We used a machine-learned model to estimate what the named method would give for every value below; these are not calculations or measurements. Some random noise has been added.

Method: surrogate r2SCAN; property: relaxed work of adhesion; structure: the Ru(0001)/BaSO4(100) (baryte structure) stack with 9.1 O atoms per square nanometre between the layers (remark: not checked against measurements); value: 0.0 J/m2.
For an interface holding H at a coverage of 1 ML between Ta(110) and HfO2(101) (tetragonal zirconia structure) (remark: not checked against measurements), surrogate r2SCAN gives the work of separation (relaxed, with the impurity staying on whichever surface gives the lower energy) as about 0.7 J/m2.
Density functional theory with surrogate r2SCAN puts the separation energy per unit area (after relaxation, impurity kept on the side that minimizes the energy) for an overlayer of Ir(111) on YF3(111) (β-YF3 structure) with H impurities at 8.4e14 cm⁻² at the buried interface (remark: not checked against measurements) at about 0.2 J/m².
Based on surrogate r2SCAN+rVV10, the relaxed work of adhesion for Cu(111) on MoSi-ended Mo3Si(001) (A15 structure) with H at 0.59 monolayer coverage where the two meet (remark: this method has passed no lab check, and failed one on pairs that react) is estimated at 2.2 J/m2.
[surrogate r2SCAN+rVV10] The impurity-modified work of separation for Pd(111) on tetragonal zirconia-type HfO2(101) with O at 13.4 atoms per nm² trapped beneath the film (remark: this method failed a lab check: a work of adhesion's change between two substrates) is 0.46 J/m².
For SrMoO4(001) (scheelite structure) covered first with S at a dose of 6.9e14 cm^-2 and then with Ni(111) (remark: not checked against measurements), surrogate r2SCAN gives the impurity-modified work of separation as 0.0 J/m².
For the relaxed separation work (lower of the values for leaving the impurity on the film or on the substrate) of the Re(0001)/Pb-ended PbTiO3(100) (tetragonal perovskite structure) interface with F at a coverage of 0.15 ML (remark: this method failed a lab check: a work of adhesion's change between two substrates), surrogate r2SCAN+rVV10 yields 0.9 J/m2.
The short answer is that the surrogate r2SCAN relaxed work of adhesion for a layer of Rh(001) on a substrate of LaPO4(010) (monazite structure) with 8.1 atoms/nm² of F sandwiched between them (remark: not checked against measurements) is about 0.8 J/m².
When the Au(111)-on-Ta-ended Ta2N(0001) (ε-Fe2N structure) interface carrying Al at an areal density of 5.2 nm^-2 (remark: this method has passed no lab check, and failed one on pairs that react) is treated with surrogate r2SCAN+rVV10, the relaxed work of separation (cost per unit area of detaching the film, with the impurity on the more favourable face) is about 3.37 J/m².
Estimated relaxed work of separation (impurity left on the energetically preferred surface) for the Co(0001)/MgWO4(010) (wolframite structure) interface with F at an areal density of 7.3 nm^-2 (remark: this method failed a lab check: a work of adhesion's change between two substrates) (surrogate r2SCAN+rVV10): 0.7 J/m2.
In surrogate r2SCAN+rVV10, the relaxed work of separation (impurity left on the energetically preferred surface) associated with a layer of Co(0001) on a substrate of CaF2(111) (fluorite structure) with H at a dose of 3.9e14 cm^-2 sandwiched between them (remark: this method failed a lab check: a work of adhesion's change between two substrates) is 0.2 J/m2.
